Calculated results with some random noise added

At the approximate HSE06 level, N on O's site next to N on O's site in β-Ga2O3 (C2/m) shows a binding energy (positive if they attract) (between neutral defects) of 1.78 eV.

According to approximate HSE06, a substitutional chlorine impurity at the carbon site adjacent to a substitutional vanadium impurity at the silicon site in 4H-CSi (P6_3mc) has a binding energy (positive if they attract) (between neutral defects) of 2.85 eV.

According to approximate HSE06, Si on Hf's site next to a vacancy of O in HfZrO4 (Pc) (an ordered alloy) has a binding energy (positive if they attract) (Si_Hf(0) + v_O(0) → Si_Hf–v_O(0)) of 0.44 eV.

At the approximate HSE06 level, N(O)-Ti(Hf) in baddeleyite-type HfO2 shows a binding energy (positive if they attract) (between neutral defects) of 0.1 eV.

According to approximate HSE06, C(O)-Ca(Al) in alpha-Al2O3 has a binding energy (positive if they attract) (C_O(0) + Ca_Al(-1) → C_O–Ca_Al(-1)) of 0.59 eV.

At the approximate HSE06 level, C(N)-Ge(Al) in AlN shows a binding energy (positive if they attract) (C_N(0) + Ge_Al(+1) → C_N–Ge_Al(+1)) of 0.79 eV.

According to approximate HSE06, F on O's site next to Mg on Ti's site in anatase TiO2 (I41/amd) has a binding energy (positive if they attract) (F_O(+1) + Mg_Ti(-2) → F_O–Mg_Ti(-1)) of 0.18 eV.

According to approximate HSE06, C(N)-Zn(Ga) in GaN (remark: the host may rearrange around C_N(+3)) has a binding energy (positive if they attract) (C_N(+3) + Zn_Ga(0) + h⁺ → C_N–Zn_Ga(+4)) of 3.92 eV.

According to approximate HSE06, As(Si)-Sn(Si) in Si has a binding energy (positive if they attract) (Fermi level at the conduction band's bottom) of 0.3 eV.

According to approximate HSE06, Si(Y)-Zr(Y) in cubic O3Y2 (Ia-3) has a binding energy (positive if they attract) (between neutral defects) of 1.33 eV.

At the approximate HSE06 level, Ca on Zr's site next to Sc on Zr's site in monoclinic ZrO2 (P21/c) shows a binding energy (positive if they attract) (Ca_Zr(-2) + Sc_Zr(-1) → Ca_Zr–Sc_Zr(-3)) of -0.68 eV.

According to approximate HSE06, Mg(Si)-N(O) in α-quartz O2Si (remark: Mg_Si–N_O can rearrange into a lower defect) has a binding energy (positive if they attract) (Mg_Si(-1) + N_O(0) → Mg_Si–N_O(-1)) of 1.44 eV.

At the approximate HSE06 level, Al on Ga's site next to a vacancy of O in InGaZnO4 (P2/m) (an ordered alloy) shows a binding energy (positive if they attract) (Al_Ga(0) + v_O(0) → Al_Ga–v_O(0)) of 0.07 eV.

According to approximate HSE06, Ga on Zn's site next to Na on Zn's site in wurtzite ZnO (P63mc) (remark: a level of Na_Zn may be missing) has a binding energy (positive if they attract) (between neutral defects) of 2.95 eV.

According to approximate HSE06, Si(B)-Si(B) in h-BN has a binding energy (positive if they attract) (Si_B(0) + Si_B(+1) → Si_B–Si_B(+1)) of 0.1 eV.

According to approximate HSE06, C on O's site next to interstitial H in bixbyite In2O3 (Ia-3) has a binding energy (positive if they attract) (Fermi level at the conduction band's bottom) of 1 eV.